Estimated by a model fitted to DFT

Cr hopping between interstitial positions in 3C-SiC [F-43m, no. 216] (q = 0) was studied in ML-predicted HSE, where its migration barrier equals 3.39 eV.
Sn hopping between interstitial positions in tetragonal ZrO2 [P4_2/nmc, no. 137] (q = +4) was studied in surrogate r²SCAN, where its migration barrier equals 2.66 eV.
Cl hopping between interstitial positions in bixbyite Y2O3 [Ia-3, no. 206] (q = +1) was studied in ML-predicted r²SCAN, where its migration barrier equals 1.63 eV.
Au migration by the interstitial mechanism in BeO [P63mc] (wurtzite, charge 0) was studied in ML-predicted r²SCAN, where its migration barrier equals 0.94 eV.
Within ML-estimated r²SCAN, Ba migration by the interstitial mechanism in HfO2 [P21/c] (monoclinic, charge +2) is found to have a migration barrier of 2.14 eV.
Within estimated HSE, migration of the Ge_Zn–V_Zn pair in zinc blende ZnTe [F-43m, no. 216] (q = 0) is found to have a migration barrier of 1.79 eV.
Within ML-r²SCAN, Mo hopping between interstitial positions in α-quartz GeO2 [P3_121, no. 152] (q = +2) is found to have a migration barrier of 1.16 eV.
As hopping between interstitial positions in hexagonal La2O3 [P-3m1, no. 164] (q = +1) was studied in ML-estimated HSE, where its migration barrier equals 1.05 eV.
Within ML-r²SCAN, the Au–vacancy pair moving on the N sublattice in WC-type tantalum mononitride [P-6m2, no. 187] is found to have a migration barrier of 4.94 eV.
Ge migration by the interstitial mechanism in TiO2 [I41/amd] (anatase, charge +2) was studied in ML-estimated HSE, where its migration barrier equals 1.2 eV.
Migration of the C_P–V_P pair in zinc blende GaP [F-43m, no. 216] (q = 0) was studied in surrogate r²SCAN, where its migration barrier equals 2.62 eV.
Vanadium hopping between interstitial positions in zinc blende GaSb [F-43m, no. 216] (q = +1) was studied in estimated HSE, where its migration barrier equals 0.86 eV.
Fe migration by the interstitial mechanism in GaAs [F-43m] (zinc-blende, charge 0) was studied in ML-HSE, where its migration barrier equals 0.53 eV.
Migration of the O_Co–V_Co pair in hcp Co [P6_3/mmc, no. 194] was studied in estimated r²SCAN, where its migration barrier equals 0.75 eV.
Within estimated r²SCAN, Co hopping between interstitial positions in diamond-cubic Ge [Fd-3m, no. 227] (q = 0) is found to have a migration barrier of 0.15 eV.
Within ML-HSE, Hf migration by the interstitial mechanism in LaAlO3 [R-3c] (rhombohedral, charge +4) is found to have a migration barrier of 2.79 eV.
Migration of the Hf_Cd–V_Cd pair in zinc blende CdTe [F-43m, no. 216] (q = 0) was studied in ML-r²SCAN, where its migration barrier equals 1.31 eV.
Fe hopping between interstitial positions in diamond-cubic Si [Fd-3m, no. 227] (q = +3) was studied in ML-predicted r²SCAN, where its migration barrier equals 0.94 eV.
Ag hopping between interstitial positions in zircon-type ZrSiO4 [I4_1/amd, no. 141] (q = 0) was studied in ML-r²SCAN, where its migration barrier equals 0.06 eV.
Within ML-estimated HSE, Ge migration by the interstitial mechanism in YF3 [Pnma] (orthorhombic, charge 0) is found to have a migration barrier of 0.64 eV.
C hopping between interstitial positions in zinc blende ZnSe [F-43m, no. 216] (q = +2) was studied in ML-r²SCAN, where its migration barrier equals 0.89 eV.
Within ML-HSE, Sn migration by the interstitial mechanism in WS2 [P63/mmc] (bulk 2H, charge +2) is found to have a migration barrier of 1.48 eV.
Migration of the Cd_Ga–V_Ga pair in β-Ga2O3 [C2/m, no. 12] (q = -4) was studied in estimated r²SCAN, where its migration barrier equals 1.99 eV.
Migration of the F_O–V_O pair in tetragonal SrTiO3 [I4/mcm, no. 140] (q = +1) was studied in surrogate HSE, where its migration barrier equals 1.91 eV.
Within surrogate r²SCAN, Si migration by the interstitial mechanism in Cu2O [Pn-3m] (cuprite, charge +2) is found to have a migration barrier of 0.91 eV.
Within estimated r²SCAN, Ta hopping between interstitial positions in orthorhombic Si2N2O [Cmc2_1, no. 36] (q = +3) is found to have a migration barrier of 1.28 eV.
Within surrogate r²SCAN, Cr hopping between interstitial positions in garnet Y3Al5O12 [Ia-3d, no. 230] (q = +1) is found to have a migration barrier of 0.63 eV.
Within ML-predicted r²SCAN, Co hopping between interstitial positions in zinc blende AlAs [F-43m, no. 216] (q = 0) is found to have a migration barrier of 0.45 eV.
Si migration by the vacancy mechanism in Al2O3 [R-3c] (corundum, on O's site, paired with a vacancy of O, charge 0) was studied in estimated HSE, where its migration barrier equals 3.74 eV.
O migration by the vacancy mechanism in C [Fd-3m] (diamond-cubic, on C's site, paired with a vacancy of C, charge 0) was studied in ML-predicted r²SCAN, where its migration barrier equals 6.07 eV.
Within estimated HSE, As migration by the interstitial mechanism in HfSiO4 [I41/amd] (zircon-type, charge +5) is found to have a migration barrier of 1.53 eV.
Vanadium hopping between interstitial positions in bulk 2H-WSe2 [P6_3/mmc, no. 194] (q = +2) was studied in ML-predicted r²SCAN, where its migration barrier equals 1.48 eV.